Rough figures, taken from calculations and perturbed at random

Compound	Space group	System	Method	Remark	Result
Si	Fd-3m	+1 state of diffusing In interstitials, diamond-cubic	approximate r2SCAN	-	rate-limiting migration barrier (in all three dimensions) 1.07 eV
monoclinic ZrO2	P21/c	La on Zr's site next to interstitial F	approximate HSE06	La_Zr–F_i(+1) can rearrange into a lower defect; the host may rearrange around La_Zr–F_i(+1); a lower state of La_Zr–F_i(+1) may be missing; the host may rearrange around La_Zr(+2); F_i(+1) can rearrange into a lower defect; F_i can rearrange into a lower defect	binding energy (positive if they attract) (Fermi level at the host's own trapped hole's level) 1.8 eV
monoclinic HfO2	-	lanthanum on the hafnium site paired with sulfur at an oxygen site	approximate HSE06	a level of La_Hf–S_O may be missing	binding energy (positive if they attract) (between neutral defects) 1.46 eV
wurtzite GaN	-	C on the Ga site paired with substitutional O on the N sublattice	approximate HSE06	-	neutral-state association energy 1.61 eV
Hf0.5Zr0.5O2 in hafnia's polar orthorhombic form, with Hf and Zr in alternate (001) planes	-	aluminum on the zirconium site next to an yttrium atom occupying a hafnium site	approximate HSE06	-	0/-2 charge-state transition energy above the VBM 1.57 eV
bixbyite In2O3	-	Si_In substitutional defect adjacent to Ga substituting for In	approximate HSE06	-	+2/+1 level relative to the VBM 0.49 eV
cubic Y2O3	Ia-3	one N atom in place of a host O atom and Si at a site normally held by Y side by side	approximate HSE06	-	pair binding energy (N_O(-1) + Si_Y(-1) → N_O–Si_Y(-2)) 0.79 eV
wurtzite AlN	-	S_N-Y_Al complex	approximate HSE06	-	binding energy (positive if they attract) (S_N(0) + Y_Al(0) → S_N–Y_Al(0)) -0.24 eV
zinc-blende GaAs	-	nearest-neighbor pair of Cu at a Ga site and C in place of one As atom	approximate HSE06	-	binding energy (attraction positive) for C_As(-1) + Cu_Ga(-1) → C_As–Cu_Ga(-2) -0.16 eV
4H-SiC	P63mc	chlorine in place of one carbon atom next to phosphorus in place of one carbon atom	approximate HSE06	Cl_C–P_C(+4) may not be converged	stabilization energy of the pair in Cl_C(+3) + P_C(+1) → Cl_C–P_C(+4) -1.37 eV
C	Fd-3m	Al_C-Si_C pair	approximate HSE06	-	defect-pair binding energy for Al_C(-1) + Si_C(0) → Al_C–Si_C(-1) -3.99 eV
bulk hexagonal BN	-	N on B's site next to O on N's site	approximate HSE06	-	stabilization energy of the pair in N_B(0) + O_N(0) → N_B–O_N(0) 3.56 eV